ML-r²SCAN and HSE06 gives Mg2Cr3TiS8 (R-3m) a low-frequency dielectric constant of 10.8.

ML-HSEsol predicts that Se4 Si1 Sr2 (Pnma, no. 62) has a low-frequency dielectric constant of 8.1.

ML-r²SCAN+U and HSE06 predicts that Fe17 O32 Rb14 (P63, no. 173) has a low-frequency dielectric constant of 9.8.

ML-r²SCAN and r²SCAN+rVV10 predicts that ClTe (P42/ncm) has a low-frequency dielectric constant of 23.7.

ML-r²SCAN and r²SCAN+rVV10 gives SnGe2Se3 (C2) a low-frequency dielectric constant of 27.1.

ML-r²SCANh predicts that lithium tetraselenophosphate (Pmn21, no. 31) has a low-frequency dielectric constant of 6.53.

ML-r²SCAN and HSE06 gives gadolinium vanadate (P2/c, no. 13) a low-frequency dielectric constant of 17.2.

ML-r²SCAN and r²SCAN+rVV10 gives Mg1 O4 Tm2 (Fd-3m, no. 227) a low-frequency dielectric constant of 12.0.

ML-B3LYP gives Li4RaP2 (R-3m) a low-frequency dielectric constant of 16.3.

ML-r2SCAN predicts that F8 Li3 Ta1 (P63mc, no. 186) has a low-frequency dielectric constant of 6.7.

ML-r²SCAN and r²SCAN+rVV10 gives In2 Se5 Sr4 Te2 (P4/mbm, no. 127) a low-frequency dielectric constant of 13.9.

ML-r2SCAN gives Ba2(PaO3)(OH)3 (P-62m) a low-frequency dielectric constant of 14.2.

ML-r2SCAN predicts that ordered Hg0.5Zn0.5Te (I-42d, no. 122) has a low-frequency dielectric constant of 15.9.

ML-r²SCAN and r²SCAN+rVV10 gives Cu3 S3 Y1 (P-31m, no. 162) a low-frequency dielectric constant of 14.5.

ML-r2SCAN predicts that lithium aluminate (R-3m, no. 166) has a low-frequency dielectric constant of 10.8.

ML-r²SCAN+rVV10 and HSE06 predicts that Br1 F6 Na1 (C2/m, no. 12) has a low-frequency dielectric constant of 5.61.